Approximate values: calculated results with some random noise added.

This section concerns the (N_O + N_O) complex in cubic copper(I) oxide (Pn-3m), whose pairing energy (> 0 is attractive) for neutral pair from neutral constituents in approximate DFT-HSE06 is about 0.06 eV.
Modelling the (P_C + As_Si) complex in 4H-silicon carbide (remark: As_Si–P_C(0) can rearrange into a lower defect) with approximate DFT-HSE06, one finds that the pairing energy (> 0 is attractive) for neutral pair from neutral constituents is 0.50 eV.
The short answer is that the approximate DFT-HSE06 pairing energy (> 0 is attractive) for neutral pair from neutral constituents for the (V_O + V_Hf) complex in monoclinic HZO (Pc, ordered alloy) (remark: the host may rearrange around v_Hf–v_O(0); v_Hf(0) can rearrange into a lower defect; the host may rearrange around v_Hf(0); v_Hf can rearrange into a lower defect) is 6.2 eV.
In approximate DFT-HSE06, the pairing energy (> 0 is attractive) for neutral pair from neutral constituents associated with the (Mg_Ga + Be_Ga) complex in beta-gallium(III) oxide (C2/m) is about 0.9 eV.
In the case of the (H_i + Si_Al) complex in θ-aluminum oxide (C2/m), the pairing energy (> 0 is attractive) for neutral pair from neutral constituents from approximate DFT-HSE06 is about 3.93 eV.
Next is the (O_i + F_O) complex in hexagonal lanthana (remark: the host may rearrange around F_O–O_i(0); a level of F_O(0) may be missing), where approximate DFT-HSE06 puts the pairing energy (> 0 is attractive) for neutral pair from neutral constituents at 2.6 eV.
The predicted pairing energy (> 0 is attractive) for neutral pair from neutral constituents for La on Al's site next to Ti on Al's site in alpha-Al2O3 (R-3c), using approximate DFT-HSE06, is 0.44 eV.
Evaluating the pairing energy (> 0 is attractive) for neutral pair from neutral constituents for the (Sb_Ge + In_Ge) complex in germanium with approximate DFT-HSE06 gives about 0.77 eV.
For the (Ge_Si + B_Si) complex in alpha-quartz silicon dioxide (P3221), the approximate DFT-HSE06 pairing energy (> 0 is attractive) for neutral pair from neutral constituents is about -0.05 eV.
The pairing energy (> 0 is attractive) for neutral pair from neutral constituents for Ge on Si's site next to interstitial Co in diamond cubic Si (Fd-3m), according to approximate DFT-HSE06, is 0.34 eV.
Entry for P on Si's site next to Y on Zr's site in ZrSiO4 (I41/amd): approximate DFT-HSE06 pairing energy (> 0 is attractive) for neutral pair from neutral constituents = 5.44 eV.
In the approximate DFT-HSE06 description of the (Hf_In + F_O) complex in monoclinic IGZO (P2/m, ordered alloy), the pairing energy (> 0 is attractive) for neutral pair from neutral constituents is about -0.1 eV.
With approximate DFT-HSE06, the pairing energy (> 0 is attractive) for neutral pair from neutral constituents for the (C_i + C_i) complex in diamond (carbon) is 6.98 eV.
Going by approximate DFT-HSE06, the pairing energy (> 0 is attractive) for neutral pair from neutral constituents for the (Nb_Ti + Al_Ti) complex in anatase (titania) should be about 3.3 eV.
For the (Sb_Ge + Al_Ge) complex in rutile germania, the pairing energy (> 0 is attractive) for neutral pair from neutral constituents expected from approximate DFT-HSE06 is 3.8 eV.
